Throughout this document, values are a machine-learned model's estimates of what the named functional would produce, not calculations or measurements. Some random noise has been added.

What does surrogate r²SCAN give for the solute segregation energy (energy with the dopant at its preferred interface site less that with it in the semiconductor) of the H interstitial where HfZn2 meets Si(001) (remark: an idealized interface)? about -1.03 eV.
Within surrogate HSE, the binding energy Eb (neutral defects, positive = bound) for a nitrogen-for-arsenic substitution adjacent to a gold-for-gallium substitution in gallium arsenide comes to about 0.2 eV.
For reference, the surrogate HSE Eb (neutral defects, positive if bound) for a Se substitutional paired with interstitial Zn in silicon is 0.89 eV.
Turning to the magnesium-tungsten pair (MgSi–WGe) in zinc-blende Si0.5Ge0.5 (F-43m, ordered alloy), the surrogate HSE pair binding energy for neutral defects (positive if bound) amounts to 0.60 eV.
Checked the surrogate HSE E<sub>bind</sub> (neutral pair from neutral constituents, isolated defects minus complex) for the Pd interstitial adjacent to a Sn dopant on an Al site in wurtzite AlN (P6<sub>3</sub>mc, no. 186) and got 0.99 eV.
Going by surrogate HSE, the binding energy E_b (energy cost of separating the pair) for neutral defects for a Cl–Ni defect pair (Cl_Sb–Ni_i) in gallium(III) antimonide-I should be about 1.0 eV.
